The numbers that follow are not calculations or measurements: all are machine-learned estimates of what the specified method would give. Some random noise has been added.

For the interfacial segregation energy (energy at the preferred interface site, taking the semiconductor interior as zero) of Sn on the Si sublattice at the plane of contact between Cr3Si (A15) and Si (110) (remark: an idealized interface), surrogate r²SCAN yields 0.2 eV.
The surrogate HSE value of the binding energy (neutral pair relative to its separate neutral parts, positive if bound) for one F atom in place of a host Se atom next to Si occupying one W site in ML WSe2 is about 2.3 eV.
We consider Te on O's site next to interstitial Pd in HfSiO4 (I41/amd), for which the surrogate HSE pairing energy (energy cost of separating the pair) for neutral defects is 1.4 eV.
The surrogate r²SCAN result for the solute segregation energy (energy with the dopant at its preferred interface site less that with it in the semiconductor) of the Au interstitial where NbPt2 meets SiGe (110) (remark: an idealized interface) is about -2.80 eV.
[surrogate r²SCAN] The bulk-to-interface transfer energy (dopant energy at the best interface site minus that in the semiconductor) for an interstitial O atom at the buried interface of a-Hf0.7Al0.3O1.59N0.18-covered SiGe (001) (remark: an idealized interface; a learned potential made the glass) is -0.4 eV.
